ML-r²SCAN gives the Y-Cu-Zn-Al compound YCuZnAl₂ (No. 107) a Drude plasma energy ħΩ_p of 5.85 eV.
ML-r²SCAN predicts that Ag₂ScInO₄ (silver scandium indium oxide) (No. 164) has a κL (avg., isotopically pure, 300 K, r2SCAN-BTE) of 18.5 W/m-K.
ML-r²SCAN gives V9Cr12Ge8Ru3 (R3m) a K0 of 160 GPa.
ML-RPBE predicts that the (010) surface plane of SrBaGe₃ (strontium barium germanide) (No. 63) has an oxygen adsorption energy calculated with the RPBE functional of -0.66 eV.
ML-r2SCAN+rVV10 with HSE06 band edges predicts that Co_V in GeVTe₃ (No. 36) (remark: further charges may be stable) has an acceptor ionization energy (0/-) of 0.28 eV.
ML-r²SCAN predicts that the AgI₂AsS₂ (001) surface (No. 119) has a surface energy σ of 0.10 J/m².
ML-r2SCAN+rVV10 with HSE06 band edges gives cubic yttrium dititanate (100) contacted by cubic lead(100) (remark: this method failed a lab check) an n-type Schottky barrier of 0.78 eV.
ML-r2SCAN on a learned potential's paths predicts that Ra vacancy hopping in RaSrTi₂S₃O₃ (No. 164) (ion charge: 2, path: the easiest) has an activation energy for migration of 2.01 eV.
ML-HSE gives Al on Si's site in BaSi(PO4)2 (C2/m) (remark: further charges may be stable) an acceptor ionization energy (0/-) of 0.54 eV.
ML-r²SCAN predicts that AlLaPdO₅ (aluminum lanthanum palladium oxide) (No. 99) has an effective mass of holes of 2.28 m₀.
ML-r2SCAN+U gives Ba₁₄Ti₁₄VH₂O₄₂ (No. 6) a K0 of 124 GPa.
ML-r2SCAN+rVV10 with HSE06 band edges gives antimony(0001) on yttrium tantalate (1̄11) an n-type Schottky barrier of 2.01 eV.